Surrogate-model predictions

compound, symmetry, system, theory, migration barrier [eV]
cubic Cu2O, #224, "migration of the Ge interstitial, cuprite, neutral", ML-predicted DFT-r2SCAN, 0.51
monoclinic InGaZnO4, #10, "migration of the Bi interstitial, ordered crystalline, +1 charge state", estimated DFT-r2SCAN, 0.94
cubic GaSb, #216, "migration of the Si interstitial, zinc-blende, neutral", ML-estimated DFT-HSE06, 0.6
cubic CdTe, #216, "migration of the Mn interstitial, zinc-blende, +2 charge state", ML-predicted DFT-r2SCAN, 0.56